Machine-learning estimates, not calculations

ML-estimated r2SCAN+rVV10 run on ZnSnO3(11-20) (R3c) on top of CaF2(110) (Fm-3m) finished: work of separation = 1.06 J/m²
ML-estimated r2SCAN+rVV10 run on Pa-3 CuS2(100) on Cmcm TiSi2(010) finished: work of separation = 2.35 J/m²
ML-estimated r2SCAN+rVV10 run on P42/n Hf3Ge(110) on I41/a AgTcO4(001) (remark: this method failed a lab check: work of separation) finished: work of separation = 5.98 J/m²
ML-estimated r2SCAN+rVV10 run on TaSi2(0001) (P6422) on top of FeP2(101) (Pnnm) (remark: this method failed a lab check: work of separation) finished: work of separation = 3.36 J/m²